Learned estimates of DFT results for materials that may not exist (not calculations):

Formula, Theory, Remark, Result
Zn0.375Cd0.625Se/Zn0.3125Mg0.6875Se on InP(001), ML-HSE06+SOC, this method failed a lab check, valence band offset of Zn₀.₃₇₅Cd₀.₆₂₅Se with respect to Zn₀.₃₁₂₅Mg₀.₆₈₇₅Se 0.6 eV
"GaP₀.₂₅As₀.₇₅/AlAs, coherently strained to (001)-oriented InSb", ML-HSE06+SOC, this method failed a lab check, valence band offset of GaAs₀.₇₅P₀.₂₅ with respect to AlAs 0.5 eV
"Ga₀.₄₃₇₅In₀.₅₆₂₅As/GaSb, coherently strained to (001)-oriented InP", ML-HSE06+SOC, this method failed a lab check, valence band offset of In₀.₅₆₂₅Ga₀.₄₃₇₅As with respect to GaSb -0.8 eV
"In₀.₆₈₇₅Al₀.₁₈₇₅Ga₀.₁₂₅As/ZnSe₀.₅₆₂₅S₀.₄₃₇₅, coherently strained to (110)-oriented GaAs", ML-HSE06+SOC, this method failed a lab check, valence band offset of In₀.₆₈₇₅Al₀.₁₈₇₅Ga₀.₁₂₅As with respect to ZnS₀.₄₃₇₅Se₀.₅₆₂₅ 1.3 eV
"Ga₀.₃₇₅In₀.₆₂₅As/In₀.₅Ga₀.₅As₀.₉₃₇₅P₀.₀₆₂₅, coherently strained to (001)-oriented In₀.₃₇₅Ga₀.₆₂₅As", ML-HSE06+SOC, this method failed a lab check, valence band offset of In₀.₆₂₅Ga₀.₃₇₅As with respect to In₀.₅Ga₀.₅As₀.₉₃₇₅P₀.₀₆₂₅ 0.1 eV
"Ga₀.₃₇₅Al₀.₆₂₅Sb/AlSb₀.₈₇₅As₀.₁₂₅, coherently strained to (001)-oriented GaSb", ML-HSE06+SOC, this method failed a lab check, valence band offset of Al₀.₆₂₅Ga₀.₃₇₅Sb with respect to AlAs₀.₁₂₅Sb₀.₈₇₅ 0.2 eV
"Ga₀.₅₆₂₅Al₀.₄₃₇₅Sb/AlSb₀.₉₃₇₅As₀.₀₆₂₅, coherently strained to (110)-oriented AlAs₀.₂₅Sb₀.₇₅", ML-HSE06+SOC, this method failed a lab check, valence band offset of Al₀.₄₃₇₅Ga₀.₅₆₂₅Sb with respect to AlAs₀.₀₆₂₅Sb₀.₉₃₇₅ 0.3 eV
"Al₀.₄₃₇₅In₀.₅₆₂₅P/AlSb₀.₉₃₇₅As₀.₀₆₂₅, coherently strained to (110)-oriented GaAs", ML-HSE06+SOC, this method failed a lab check, valence band offset of In₀.₅₆₂₅Al₀.₄₃₇₅P with respect to AlAs₀.₀₆₂₅Sb₀.₉₃₇₅ -1.4 eV
"In₀.₃₁₂₅Ga₀.₆₈₇₅As₀.₃₁₂₅Sb₀.₆₈₇₅/In₀.₉₃₇₅Ga₀.₀₆₂₅As₀.₈₁₂₅P₀.₁₈₇₅, coherently strained to (001)-oriented AlSb", ML-HSE06+SOC, this method failed a lab check, valence band offset of In₀.₃₁₂₅Ga₀.₆₈₇₅As₀.₃₁₂₅Sb₀.₆₈₇₅ with respect to In₀.₉₃₇₅Ga₀.₀₆₂₅As₀.₈₁₂₅P₀.₁₈₇₅ 0.4 eV
"In₀.₄₃₇₅Al₀.₅₆₂₅As₀.₂₅P₀.₇₅/In₀.₅Ga₀.₅As₀.₂₅P₀.₇₅, coherently strained to (001)-oriented GaAs", ML-HSE06+SOC, this method failed a lab check, valence band offset of In₀.₄₃₇₅Al₀.₅₆₂₅As₀.₂₅P₀.₇₅ with respect to In₀.₅Ga₀.₅As₀.₂₅P₀.₇₅ -0.3 eV
GaAs0.3125Sb0.6875/In0.0625Al0.875Ga0.0625As on InP(001), ML-HSE06+SOC, this method failed a lab check, valence band offset of GaAs₀.₃₁₂₅Sb₀.₆₈₇₅ with respect to In₀.₀₆₂₅Al₀.₈₇₅Ga₀.₀₆₂₅As 0.9 eV
Hg0.5Mg0.5Te/ZnTe on Zn0.625Cd0.375Te(001), ML-HSE06+SOC, this method failed a lab check, valence band offset of Hg₀.₅Mg₀.₅Te with respect to ZnTe 0.0 eV
"Ga₀.₃₁₂₅Al₀.₆₈₇₅Sb/MgTe₀.₇₅Se₀.₂₅, coherently strained to (001)-oriented GaSb", ML-HSE06+SOC, this method failed a lab check, valence band offset of Al₀.₆₈₇₅Ga₀.₃₁₂₅Sb with respect to MgSe₀.₂₅Te₀.₇₅ 1.4 eV
"Ga₀.₁₈₇₅Al₀.₈₁₂₅As/Ga₀.₉₃₇₅Al₀.₀₆₂₅As, coherently strained to (001)-oriented AlAs₀.₉₃₇₅P₀.₀₆₂₅", ML-HSE06+SOC, this method failed a lab check, valence band offset of Al₀.₈₁₂₅Ga₀.₁₈₇₅As with respect to Al₀.₀₆₂₅Ga₀.₉₃₇₅As -0.4 eV
"Ga₀.₇₅In₀.₂₅As/InP, coherently strained to (001)-oriented In₀.₁₂₅Al₀.₈₇₅As", ML-HSE06+SOC, this method failed a lab check, valence band offset of In₀.₂₅Ga₀.₇₅As with respect to InP 0.4 eV
"In₀.₄₃₇₅Al₀.₁₈₇₅Ga₀.₃₇₅As/Cd₀.₅Zn₀.₅Se, coherently strained to (110)-oriented InP", ML-HSE06+SOC, this method failed a lab check, valence band offset of In₀.₄₃₇₅Al₀.₁₈₇₅Ga₀.₃₇₅As with respect to Zn₀.₅Cd₀.₅Se 0.8 eV
"In₀.₁₈₇₅Ga₀.₈₁₂₅As₀.₆₂₅P₀.₃₇₅/Ga₀.₂₅Al₀.₇₅P, coherently strained to (110)-oriented InP", ML-HSE06+SOC, this method failed a lab check, valence band offset of In₀.₁₈₇₅Ga₀.₈₁₂₅As₀.₆₂₅P₀.₃₇₅ with respect to Al₀.₇₅Ga₀.₂₅P 0.5 eV
"Ge/In₀.₅Al₀.₃₁₂₅Ga₀.₁₈₇₅P, coherently strained to (001)-oriented InP", ML-HSE06+SOC, this method failed a lab check, valence band offset of Ge with respect to In₀.₅Al₀.₃₁₂₅Ga₀.₁₈₇₅P 1.1 eV
"In₀.₅Al₀.₀₆₂₅Ga₀.₄₃₇₅P/In₀.₅₆₂₅Ga₀.₄₃₇₅As₀.₀₆₂₅P₀.₉₃₇₅, coherently strained to (001)-oriented InP", ML-HSE06+SOC, this method failed a lab check, valence band offset of In₀.₅Al₀.₀₆₂₅Ga₀.₄₃₇₅P with respect to In₀.₅₆₂₅Ga₀.₄₃₇₅As₀.₀₆₂₅P₀.₉₃₇₅ 0.0 eV
In0.4375Al0.5625As/In0.6875Al0.3125P on InP(001), ML-HSE06+SOC, this method failed a lab check, valence band offset of In₀.₄₃₇₅Al₀.₅₆₂₅As with respect to In₀.₆₈₇₅Al₀.₃₁₂₅P 0.2 eV
"In₀.₁₂₅Al₀.₁₈₇₅Ga₀.₆₈₇₅As/In₀.₁₂₅Al₀.₈₇₅As₀.₂₅P₀.₇₅, coherently strained to (001)-oriented GaAs₀.₉₃₇₅Sb₀.₀₆₂₅", ML-HSE06+SOC, this method failed a lab check, valence band offset of In₀.₁₂₅Al₀.₁₈₇₅Ga₀.₆₈₇₅As with respect to In₀.₁₂₅Al₀.₈₇₅As₀.₂₅P₀.₇₅ 0.7 eV
"Hg₀.₁₂₅Zn₀.₈₇₅S₀.₃₇₅Te₀.₆₂₅/GaAs, coherently strained to (001)-oriented InP", ML-HSE06+SOC, this method failed a lab check, valence band offset of Hg₀.₁₂₅Zn₀.₈₇₅S₀.₃₇₅Te₀.₆₂₅ with respect to GaAs -0.4 eV
In0.5Ga0.5P/In0.125Al0.875As0.1875Sb0.8125 on InP(001), ML-HSE06+SOC, this method failed a lab check, valence band offset of In₀.₅Ga₀.₅P with respect to In₀.₁₂₅Al₀.₈₇₅As₀.₁₈₇₅Sb₀.₈₁₂₅ -0.7 eV
"InP₀.₆₂₅As₀.₃₇₅/Ga₀.₆₈₇₅Al₀.₃₁₂₅As, coherently strained to (001)-oriented InP", ML-HSE06+SOC, this method failed a lab check, valence band offset of InAs₀.₃₇₅P₀.₆₂₅ with respect to Al₀.₃₁₂₅Ga₀.₆₈₇₅As -0.2 eV
"Sn₀.₀₃₁₂₅Ge₀.₉₆₈₇₅/In₀.₁₂₅Al₀.₈₇₅As₀.₁₂₅P₀.₈₇₅, coherently strained to (001)-oriented GaAs", ML-HSE06+SOC, this method failed a lab check, valence band offset of Ge₀.₉₆₈₇₅Sn₀.₀₃₁₂₅ with respect to In₀.₁₂₅Al₀.₈₇₅As₀.₁₂₅P₀.₈₇₅ 1.5 eV
"GaSb₀.₆₈₇₅P₀.₃₁₂₅/In₀.₂₅Al₀.₇₅As₀.₈₁₂₅Sb₀.₁₈₇₅, coherently strained to (001)-oriented GaSb", ML-HSE06+SOC, this method failed a lab check, valence band offset of GaP₀.₃₁₂₅Sb₀.₆₈₇₅ with respect to In₀.₂₅Al₀.₇₅As₀.₈₁₂₅Sb₀.₁₈₇₅ 0.5 eV
"AlP₀.₇₅As₀.₂₅/Ga₀.₇₅Al₀.₂₅As, coherently strained to (110)-oriented Ge", ML-HSE06+SOC, this method failed a lab check, valence band offset of AlAs₀.₂₅P₀.₇₅ with respect to Al₀.₂₅Ga₀.₇₅As -0.7 eV
Al0.4375Ga0.5625N/Mg0.125Cd0.125Zn0.75O on ZnO(0001), ML-HSE06+SOC, this method failed a lab check, valence band offset of Al₀.₄₃₇₅Ga₀.₅₆₂₅N with respect to Mg₀.₁₂₅Cd₀.₁₂₅Zn₀.₇₅O -0.2 eV
"Si₀.₄₀₆₂₅Ge₀.₅₆₂₅Sn₀.₀₃₁₂₅/Ge₀.₁₈₇₅Si₀.₈₁₂₅, coherently strained to (001)-oriented Ge", ML-HSE06+SOC, this method failed a lab check, valence band offset of Si₀.₄₀₆₂₅Ge₀.₅₆₂₅Sn₀.₀₃₁₂₅ with respect to Si₀.₈₁₂₅Ge₀.₁₈₇₅ 0.2 eV
Zn0.3125Cd0.6875Se/In0.6875Ga0.3125As on InP(001), ML-HSE06+SOC, this method failed a lab check, valence band offset of Zn₀.₃₁₂₅Cd₀.₆₈₇₅Se with respect to In₀.₆₈₇₅Ga₀.₃₁₂₅As -0.8 eV
"Hg₀.₃₁₂₅Mg₀.₆₈₇₅S₀.₅₆₂₅Te₀.₄₃₇₅/Cd₀.₄₃₇₅Mg₀.₅₆₂₅Se₀.₇₅Te₀.₂₅, coherently strained to (001)-oriented ZnTe", ML-HSE06+SOC, this method failed a lab check, valence band offset of Hg₀.₃₁₂₅Mg₀.₆₈₇₅S₀.₅₆₂₅Te₀.₄₃₇₅ with respect to Cd₀.₄₃₇₅Mg₀.₅₆₂₅Se₀.₇₅Te₀.₂₅ 0.1 eV
"Ge/In₀.₅₆₂₅Al₀.₄₃₇₅As₀.₀₆₂₅P₀.₉₃₇₅, coherently strained to (001)-oriented Si₀.₈₇₅Ge₀.₁₂₅", ML-HSE06+SOC, this method failed a lab check, valence band offset of Ge with respect to In₀.₅₆₂₅Al₀.₄₃₇₅As₀.₀₆₂₅P₀.₉₃₇₅ 1.2 eV